* Si0.40625Ge0.53125Sn0.0625/Si0.8125Ge0.0625Sn0.125 on Si0.03125Ge0.96875(110): ML-HSE06 with spin–orbit coupling (remark: this method failed a lab check) conduction band offset ΔE_c (positive if lower in Si₀.₄₀₆₂₅Ge₀.₅₃₁₂₅Sn₀.₀₆₂₅) -0.21 eV
* junction between In₀.₃₁₂₅Al₀.₅Ga₀.₁₈₇₅As₀.₁₈₇₅P₀.₈₁₂₅ and InₓAl₁₋ₓP (x = 0.5), coherently strained to (001)-oriented In₀.₂₅Ga₀.₇₅As: ML-HSE06 with spin–orbit coupling (remark: this method failed a lab check) conduction band offset ΔE_c (positive if lower in In₀.₃₁₂₅Al₀.₅Ga₀.₁₈₇₅As₀.₁₈₇₅P₀.₈₁₂₅) 0.00 eV